Surrogate-model predictions

α-W (110) on a fcc Pb (111) substrate was studied in surrogate r²SCAN+rVV10, where its work of separation W_sep equals 2.5 J m⁻².

Within surrogate r²SCAN+rVV10, fluorite ThO₂ (111) on a PuBr3-type DyCl₃ (021) substrate is found to have a work of separation W_sep of 0.5 J m⁻².

trigonal AgScSe₂ (101̄2) on a monoclinic SrGa₄O₇ (100) substrate was studied in surrogate r²SCAN+rVV10, where its work of separation W_sep equals 1.3 J m⁻².

Within surrogate r²SCAN+rVV10, CuZn (110) on a tetragonal zirconia-structured HfO₂ (101) substrate (remark: this method failed a lab check: a work of adhesion's change between two substrates) is found to have a work of separation W_sep of 0.7 J m⁻².

tetragonal FePt (001) on a monoclinic PbTi₃O₇ (001) substrate was studied in surrogate r²SCAN+rVV10 (remark: this method failed a lab check: work of separation), where its work of separation W_sep equals 2.1 J m⁻².

Within surrogate r²SCAN+rVV10, β-MoTe₂ (001) on a cubic Fe (110) substrate is found to have a work of separation W_sep of 1.6 J m⁻².

Within surrogate r²SCAN+rVV10, monoclinic Y₂GeO₅ (101̄) on a cubic Li₂AgSb (100) substrate is found to have a work of separation W_sep of 1.3 J m⁻².

Within surrogate r²SCAN+rVV10, PbFCl-type BaHCl (001) on a cubic Mg₃NF₃ (100) substrate is found to have a work of separation W_sep of 0.6 J m⁻².